Calculated results with some random noise added

| Crystal | Case | Theory | Transition level above valence band (+4/+3) [eV] |
|---|---|---|---|
| monoclinic HfO2 | nearest-neighbor pair of Zr at a Hf site and C on the O site | approximate HSE06 | 2.48 |